Compound, Symmetry, System, Method, Remark, Result
Cu1 Pd1 Te3, "R-3m, No. 166", -, ML-r²SCAN+rVV10, -, estimated E_g 0.00 eV
Cs1 Ge1 S6 W1, "Cmmm, No. 65", (221) face, ML-r²SCAN+rVV10, -, VBM depth below vacuum 4.85 eV
Al5 Nb1 Ni3 Rh6 Y3, "R3m, No. 160", -, ML-r2SCAN, -, plasma frequency 2.50 eV
Co3 Ni2, "P4/mmm, No. 123", "neutral V_Ni, Ni-rich growth conditions", ML-r2SCAN, -, ΔE_f 1.77 eV
B1 Fe6 Ga2, "P-3m1, No. 164", -, ML-r2SCAN, -, estimated E_g 0.00 eV
Ba2 Ho1 O6 Rh1, "Fm-3m, No. 225", -, ML-r2SCAN, -, plasma frequency 1.71 eV
"amorphous SiO2/HfO2 with a mixed-oxide dipole layer (75% Al, 25% Rb)", -, -, ML-r2SCAN, a learned potential made the glass; this method failed a lab check; the HfO2 is largely crystalline, gate threshold voltage shift -0.569 V
NbN on c-BN(110), -, -, ML-r2SCAN, -, areal energy density of the interface 2.69 J m⁻²